Estimates for ideal, clean interfaces

tetragonal AgAlS₂(101) on top of orthorhombic FeSe₂(101) by ML-estimated r²SCAN+rVV10 → interfacial work of separation 0.46 J/m²
cubic TaC(100) on top of cubic Laves phase PrMg₂(100) by ML-estimated r²SCAN+rVV10 → interfacial work of separation 2.2 J/m²
Fddd TiSi2(010) on Im-3m V(110) by ML-estimated r²SCAN+rVV10 → interfacial work of separation 4.55 J/m²
P-6m2 MoP(0001) on R32 Ni3Se2(01-12) by ML-estimated r²SCAN+rVV10 → interfacial work of separation 3.27 J/m²
cubic NiMnSb(100) on top of cubic PbS(100) by ML-estimated r²SCAN+rVV10 (remark: this method failed a lab check: work of separation) → interfacial work of separation 1.67 J/m²
orthorhombic perovskite YScO₃(001) on top of tetragonal CuGaSe₂(110) by ML-estimated r²SCAN+rVV10 → interfacial work of separation 1.27 J/m²
Cu(001) on an OsB₂(110) (ruthenium diboride structure) substrate by ML-estimated r²SCAN+rVV10 (remark: this method has passed no lab check, and failed one on pairs that react) → interfacial work of separation 3.45 J/m²
Cd(0001) on a HfO₂(100) (polar orthorhombic hafnia structure) substrate by ML-estimated r²SCAN+rVV10 (remark: this method failed a lab check: a work of adhesion's change between two substrates) → interfacial work of separation 0.55 J/m²
P63/mmc Zn(0001) on Pnma BaCl2(001) by ML-estimated r²SCAN+rVV10 (remark: this method failed a lab check: work of separation) → interfacial work of separation 0.39 J/m²
Mn5Si3-type Ti₅Si₃(0001) on top of body-centered cubic K(111) by ML-estimated r²SCAN+rVV10 → interfacial work of separation 1.09 J/m²
cubic MgPd(100) on top of cubic NbRuSb(100) by ML-estimated r²SCAN+rVV10 (remark: this method failed a lab check: work of separation) → interfacial work of separation 2.7 J/m²
P6/mmm YSi2(10-10) on Fd-3m NdPt2(110) by ML-estimated r²SCAN+rVV10 → interfacial work of separation 3.21 J/m²
hexagonal TaS₂(0001) on top of rhombohedral Bi(0001) by ML-estimated r²SCAN+rVV10 → interfacial work of separation 0.54 J/m²
R-3c Al2O3(0001) on R-3c IrF3(0001) by ML-estimated r²SCAN+rVV10 → interfacial work of separation 2.8 J/m²
3C-Ag(100) on top of hexagonal LaSeF(10-10) by ML-estimated r²SCAN+rVV10 (remark: this method failed a lab check: work of separation) → interfacial work of separation 0.44 J/m²
cubic TlBr(110) on top of orthorhombic K₂PtS₂(011) by ML-estimated r²SCAN+rVV10 → interfacial work of separation 0.42 J/m²
Pm-3m NiAl(110) on I-42d CuInS2(101) by ML-estimated r²SCAN+rVV10 (remark: this method failed a lab check: work of separation) → interfacial work of separation 1.24 J/m²
fcc Cu(100) on top of rhombohedral Bi(01-15) by ML-estimated r²SCAN+rVV10 → interfacial work of separation 1.56 J/m²
P63/mmc MoS2(0001) on I-42d ZnSnAs2(110) by ML-estimated r²SCAN+rVV10 → interfacial work of separation 0.24 J/m²
cubic YP(100) on top of hexagonal Ru(10-11) by ML-estimated r²SCAN+rVV10 → interfacial work of separation 2.84 J/m²
CoAl(110) on TiB(101) (FeB structure) by ML-estimated r²SCAN+rVV10 (remark: this method has passed no lab check, and failed one on pairs that react) → interfacial work of separation 3.44 J/m²
P63/mmc Hf(0001) on Ccce AuSn4(001) by ML-estimated r²SCAN+rVV10 → interfacial work of separation 2.83 J/m²
Nb(110) on an YSi(111) (CrB structure) substrate by ML-estimated r²SCAN+rVV10 (remark: this method has passed no lab check, and failed one on pairs that react) → interfacial work of separation 2.91 J/m²
quartz-type AlAsO₄(10-12) on top of β-TeO₃(01-12) by ML-estimated r²SCAN+rVV10 → interfacial work of separation 1.76 J/m²
hexagonal Ti(10-10) on top of tetragonal FeNi(100) by ML-estimated r²SCAN+rVV10 → interfacial work of separation 4.61 J/m²
Amm2 BaTiO3(010) on I4/mmm Sr3Ti2O7(001) by ML-estimated r²SCAN+rVV10 → interfacial work of separation 0.73 J/m²
orthorhombic Pd₂B(101) on top of orthorhombic ScAlN₂(100) [wurtzite (11-20)] by ML-estimated r²SCAN+rVV10 (remark: this method failed a lab check: work of separation) → interfacial work of separation 2.05 J/m²
rhombohedral Bi(01-12) on top of B2 TbZn(111) by ML-estimated r²SCAN+rVV10 → interfacial work of separation 2.1 J/m²
cubic NiAl(110) on top of C49 HfGe₂(010) by ML-estimated r²SCAN+rVV10 → interfacial work of separation 2.79 J/m²
Pnnm CuSe2(010) on Cmc21 WP2(010) by ML-estimated r²SCAN+rVV10 → interfacial work of separation 1.11 J/m²
hexagonal AuSn(0001) on top of zircon-type CaCrO₄(100) by ML-estimated r²SCAN+rVV10 (remark: this method failed a lab check: work of separation) → interfacial work of separation 0.48 J/m²
Pb(001) on YSi(010) (CrB structure) by ML-estimated r²SCAN+rVV10 (remark: this method has passed no lab check, and failed one on pairs that react) → interfacial work of separation 1.3 J/m²